Estimates, from a fitted model

# ML-estimated elastic constant C44 [GPa]; ML-estimated formation enthalpy [eV/atom]
Ba(VS3)2 = 14.7 -1.19
LaTbNi2B2 = 41.4 -0.47
Sn$_{2}$Eu (space group P6$_{3}$/mmc) = 29.7 -0.66
Ag$_{9}$Zr$_{2}$F$_{17}$ = 9.2 -2.11
La$_{1.83}$Sr$_{0.17}$CuO$_{4}$ = 69 -2.92
Pb$_{4}$Ir$_{2}$Au (space group R$\bar{3}$m) = 28.9 -0.03
Ni$_{3.0096}$Pd$_{0.0304}$Al$_{0.88}$Ta$_{0.08}$ = 126 -0.40
Tb0.2Y0.8Al2Ge2 (space group P-3m1) = 44.4 -0.51
Ag$_{3}$La$_{3}$As$_{4}$ = 43.7 -1.01
Ni$_{0.85}$Cu$_{0.15}$ = 114 -0.04
Mn$_{0.98}$Mg$_{0.01}$Ca$_{0.0095}$Cd$_{0.0005}$CO$_{3}$ = 43.7 -1.86
TmSbPt$_{3}$ = 60 -0.95
BiAgRb$_{2}$Br$_{6}$ = 7.7 -1.22
Rh$_{3}$Y = 68 -0.52
PbGa$_{2}$O$_{6}$ = 71 -1.54
YPd = 33.5 -0.86
MgBrF = 16.8 -2.82
F$_{19}$K$_{5}$Sb$_{2}$Si = 9.0 -2.91
S$_{7}$Hg$_{3}$Zr$_{2}$ = 17.6 -0.98
Al$_{2}$Si$_{9}$As$_{14}$ = 35.6 -0.21
Os$_{0.947}$Rh$_{0.053}$ = 261 -0.01
Mn5Ge4 = 59 -0.17
Hf$_{0.75}$Y$_{0.25}$O$_{1.909}$ = 87 -3.88
V$_{2}$Ti$_{10}$Gd = 40.1 -0.05
CoZr$_{2}$Tb$_{2}$O$_{8}$ = 72 -3.40
Si$_{3}$As$_{4}$ = 42.7 -0.12
Nb3.4Ge0.6 (space group Pm-3n) = 73 -0.20
AlVO$_{4}$ (aluminum orthovanadate) = 62 -2.80
Ni$_{0.2}$Pt$_{0.8}$ = 103 -0.03
V$_{3}$Si$_{7}$ = 137 -0.37
Ba2Na2Li2CdCl10 = 12.2 -2.26
InH$_{3}$ (indigane) = 9.4 0.33